# Surrogate-model predictions for known or invented materials (not calculations)

[ML-RPBE] orthorhombic Hf3Zr3Si2N8 in Fmmm, (100) surface: RPBE adsorption energy of N = -0.5 eV
[ML-r2SCAN meta-GGA] orthorhombic Nb4RbC2Bi3 in Amm2: estimated E_gap = 0.0 eV
[ML-r2SCAN meta-GGA] cubic sodium iridium antimonide (NaIr4Sb12) in Im-3 (remark: without LO-TO splitting): top zone-centre optical mode = 207 cm-1
[ML-HSE06 on a learned potential's paths] double perovskite Sr2NdTaO6, O vacancy migration, ion charge: -2, path: the easiest: migration energy barrier = 0.7 eV